Properties predicted by machine learning for materials that may not exist

[ML-DFT (r2SCAN)] YPdPtZn(10-11) surface in No. 160: surface energy = 1.4 J/m²